In place of calculations or measurements, all entries below give a machine-learned model's estimate of what the named method would yield. Some random noise has been added.

Estimated r2SCAN predicts the relaxed work of separation (impurity left on the energetically preferred surface) for In(101) deposited over Cl at 5.8 atoms per nm² on B-ended aluminium diboride-type VB2(0001) (remark: not checked against measurements) to be 1.01 J/m².
Note on an interstitial Sc atom and an interstitial vanadium atom in adjacent positions in the θ-Al2O3 lattice (remark: all defects neutral): defect-pair binding energy with estimated HSE06 is about 1.2 eV.
For a system consisting of Te substituting for Ge at the Ge(111) face beneath a layer of TiGe2 (remark: an idealized interface), the estimated r2SCAN bulk-to-interface transfer energy (dopant energy at the best interface site minus that in the semiconductor) is -2.6 eV.
Note on P on the Ge sublattice at the Ir2Si/Ge(110) interface (remark: an idealized interface): best-site segregation energy with estimated r2SCAN is about -1.8 eV.
We consider Ir(111) on ReB2(10-10) (rhenium diboride structure) with O at 11.6 atoms per nm² trapped beneath the film (remark: not checked against measurements), for which the estimated r2SCAN relaxed interfacial work of separation is 0.7 J/m2.
The short answer is that the estimated HSE06 pair binding energy (energy of the isolated neutral defects minus that of the neutral pair) for the Ag interstitial immediately neighbouring As on the Ge sublattice in germanium is 0.1 eV.
The estimated r2SCAN data give the segregation energy (final minus initial energy as the dopant leaves the semiconductor interior for the best interface site) for a single Au interstitial at the interface that SiGe(110) forms with Nb3Ge (A15) (remark: an idealized interface) as -2.9 eV.
With the estimated r2SCAN functional, the segregation energy (negative when the best interface site is more stable than a site inside the semiconductor) for an interface between GdSi and SiGe(110) containing interstitial Cl (remark: an idealized interface) works out to -5.9 eV.
Turning to the 1NN complex of the Ag_i defect with an extra Cl atom between lattice sites in Ga2O3, the estimated HSE06 complex binding energy (sum of the two neutral formation energies minus that of the neutral pair) amounts to 2.4 eV.
Applied to CeO2 containing the Te-on-O substitution and a vacancy left by a missing O atom as nearest neighbours, estimated HSE06 gives the binding energy (separated minus paired, all defects neutral) as 1.0 eV.
If estimated HSE06 is used for a dopant-vacancy complex of composition N4V in Si after capturing the C interstitial, the resulting neutral-interstitial binding energy is about 1.9 eV.
In this work, the bulk-to-interface segregation energy for the amorphous La2O3/Si(001) heterointerface hosting the Nb interstitial (remark: an idealized interface; a learned potential made the glass) at the estimated r2SCAN level is about 0.17 eV.
With exchange and correlation described by estimated HSE06, the pairwise binding energy for substitutional S on the Si site and substitutional Co in adjacent positions in the Si lattice (remark: all defects neutral) is 2.2 eV.
Question: For the Bi(0001)/In2O3(110) (bixbyite structure) stack with Cr at 1.62 monolayer coverage between the layers (remark: this method failed a lab check: a work of adhesion's change between two substrates), what is the relaxed separation work (lower of the values for leaving the impurity on the film or on the substrate) in estimated r2SCAN+rVV10? Answer: 1.6 J/m².
The estimated HSE06 result for the pairing energy (isolated neutral defects minus neutral pair, positive if bound) of In substituting for Si next to interstitial Zr in SiGe, ordered as zinc blende (the real alloy is random) is 1.74 eV.
In this work, the relaxed separation work (lower of the values for leaving the impurity on the film or on the substrate) for a film of Pd(111) on WO3(010) (monoclinic tungsten trioxide structure) with 9.0 atoms/nm² of Cl at the interface (remark: not checked against measurements) at the estimated r2SCAN level is about 0.1 J/m2.
